- tetragonal Zn2GeSiP4 (I-4, no. 82), arsenic dopant on a silicon site (AsSi): ML-r2SCAN with HSE06 band edges (remark: further charges may be stable) (0/-) acceptor level above the valence band 1.80 eV
- monoclinic NaNO (P21/c, no. 14), carbon dopant on an oxygen site (CO): ML-r2SCAN with HSE06 band edges (remark: further charges may be stable) (0/-) acceptor level above the valence band 3.90 eV
- hexagonal BaGeSi3O9 (P-6c2, no. 188), nitrogen dopant on an oxygen site (NO): ML-HSE06 (remark: further charges may be stable) (0/-) acceptor level above the valence band 2.32 eV
- rhombohedral La2ThO5 (R-3m, no. 166), cobalt dopant on a lanthanum site (CoLa): ML-r2SCAN with HSE06 band edges (remark: further charges may be stable) (0/-) acceptor level above the valence band 2.36 eV
- tetragonal Na5Y4Si4O16F (I-4, no. 82), vacant yttrium site (VY): ML-DD-RSH-CAM (remark: further charges may be stable) (0/-) acceptor level above the valence band 2.68 eV
- orthorhombic V2CdGeTe2Se2 (Fmm2, no. 42), lithium dopant on a cadmium site (Li_Cd): ML-HSE06 (remark: further charges may be stable) (0/-) acceptor level above the valence band 0.09 eV
- orthorhombic Sr2Sn (Pnma, no. 62), zinc dopant on a tin site (ZnSn): ML-r2SCAN with HSE06 band edges (remark: further charges may be stable) (0/-) acceptor level above the valence band 0.38 eV
- SrMgSi2P4 (I-4), Al on Si's site: ML-r2SCAN+rVV10 with HSE06 band edges (remark: further charges may be stable) (0/-) acceptor level above the valence band 0.17 eV